compound & symmetry & theory & remark & amorphous limit of the lattice thermal conductivity [W m-1 K-1] \\
\hline
Y$_{2}$PtIn$_{3}$ & Pmm2 & ML-r2SCAN & probably metallic, and in good metals electrons carry most of the heat & 0.557 \\
AgGaSiSe$_{4}$ & I-4 & ML-r2SCAN+rVV10 & - & 0.498 \\
CoGaF$_{5}$ & C2/m & ML-r2SCAN+U & - & 1.27 \\
CrMnB & Fddd & ML-r2SCAN & probably metallic, and in good metals electrons carry most of the heat & 2.29 \\
Lu$_{2}$FeF$_{8}$ & C2 & ML-r2SCAN+U & - & 0.92 \\
Mn$_{3}$NiTe$_{5}$Pt & P-1 & ML-r2SCAN+rVV10 & probably metallic, and in good metals electrons carry most of the heat & 0.443 \\
ZrSi$_{2}$N$_{4}$ & P3$_{1}$ & ML-r2SCAN & - & 2.15 \\
ScMgGeO$_{6}$ & P4$_{2}$nm & ML-r2SCAN+U & probably metallic, and in good metals electrons carry most of the heat & 1.85 \\
MgAl & Pm-3m & ML-r2SCAN & probably metallic, and in good metals electrons carry most of the heat & 1.15 \\
Si$_{2}$Rh$_{9}$Ge & P4/mmm & ML-r2SCAN & probably metallic, and in good metals electrons carry most of the heat & 1.26 \\
PtCuZn3Ge2 & P4mm & ML-r2SCAN & probably metallic, and in good metals electrons carry most of the heat & 0.704 \\
Y3ZrIr4 & P4/mmm & ML-r2SCAN & probably metallic, and in good metals electrons carry most of the heat & 0.633 \\